Rough figures, taken from calculations and perturbed at random

wurtzite AlN (space group P63mc), Hf_Al substitution beside Hf at an Al site | approximate HSE06 | binding energy (positive if they attract) (Hf_Al(-1) + Hf_Al(-1) → Hf_Al–Hf_Al(-2)): 1.19 eV
4H-SiC, first-neighbour pair formed by an interstitial C atom and S substituting for C | approximate HSE06 (remark: S_C–C_i(0) has rearranged away from the named sites) | neutral-state association energy: 2.68 eV